Rough figures, taken from calculations and perturbed at random.

As for Al_Ga at the InAs/GaSb(001) interface (1.33×10¹⁴/cm²), the interface segregation energy with respect to a bulk-like site in GaSb with approximate HSE06 comes out at -0.01 eV.
What does approximate r2SCAN+rVV10 with HSE06 band edges give for the hole barrier height of Fd-3m MgCu2(111) on R-3m Ba3V2O8(0001) (remark: this method failed a lab check: a barrier's change between two metals on one substrate)? 5.2 eV.
For B in place of Ga or In at the interface of In0.25Ga0.75N on GaN(0001) (2.85×10¹⁴ per cm²), the interface segregation energy with respect to a bulk-like site in GaN at the approximate HSE06 level of theory is -0.7 eV.
Approximate r²SCAN acceptor level (−/0) above Ev for a pair made of a Cl dopant on an O site and a Zr dopant on an Al site (ClO–ZrAl) in corundum (aluminum oxide) (remark: Cl_O–Zr_Al(-1) has rearranged away from the named sites; the host may rearrange around Cl_O–Zr_Al(-1)): 6.71 eV.
For PtSeTe on Mo0.25W0.75Te2 (remark: this method failed a lab check: barrier for holes), the approximate r2SCAN+rVV10 with HSE06 band edges VBM of the bottom layer relative to the top layer is -0.11 eV.
The approximate r²SCAN value of the segregation energy from bulk Si for Ga in place of Ge or Si at the interface of Ge on Si(111) (1.95×10¹⁴ per cm²) is -0.48 eV.
The short answer is that the approximate dielectric-dependent hybrid + spin-orbit coupling CBM of the second layer relative to the first layer for β-(Al0.25Ga0.75)2O3/β-(Al0.75In0.25)2O3 on β-AlGaO3(001) is 0.4 eV.
In approximate HSE06, the binding energy of the complex for neutral defects (isolated defects minus complex) associated with a pair made of a P dopant on a Si site and a H interstitial defect (P(Si)–H(i)) in β-silicon nitride is 3.70 eV.
The value we adopt for the approximate r²SCAN CBM of In0.5Al0.5P relative to In0.5Ga0.5P of the In0.5Al0.5P-on-In0.5Ga0.5P(001) heterointerface is 0.2 eV.
Using approximate r²SCAN, we find that the segregation energy from bulk Si for an interfacial Mg_Ge or Mg_Si defect in the Si0.5Ge0.5/Si(110) heterostructure (1.19×10¹⁴/cm²) (remark: another sort of site lies lower; the alloy is an ordered stand-in) is about -0.5 eV.
Approximate r2SCAN with HSE06 band edges predicts the electron barrier height for Mg on ZnTe(110) (remark: this method failed a lab check: a barrier's change between two contacts on one III–V crystal; this method failed a lab check: a barrier's change between two nitrides or other such compounds on Si or Ge) to be about 1.57 eV.
Density functional theory with approximate r2SCAN+rVV10 with HSE06 band edges puts the VBM of the bottom layer relative to the top layer for BiOCl on WTe2 (remark: unreliable, as it has next to no gap; this method failed a lab check: barrier for holes) at 3.5 eV.
Here the binding energy of the complex for (Ge(Al)–Vac(N))[0] from Ge(Al)[+] + Vac(N)[−] (isolated defects minus complex) for a pair made of a Ge dopant on an Al site and a N vacancy defect (GeAl–VN) in 2H-aluminum nitride is given by approximate PBE0 as 2.62 eV.
At the approximate r²SCAN level, the segregation energy per defect for a Σ3(112) grain boundary in Mo with S for its roomy atom, in a 2-fold cell is about -0.95 eV.
The approximate r²SCAN upper bound for the barrier height of long-range 3-D migration for N migration by the interstitial mechanism in Al2O3 (C2/m, θ-phase, charge -1) is about 3.0 eV.
In the approximate HSE06 description of a pair made of a F dopant on a C site and a Sc dopant on a Si site (FC–ScSi) in 4H-silicon carbide, the binding energy of the complex for EF at midgap (isolated defects minus complex) is about 2.48 eV.
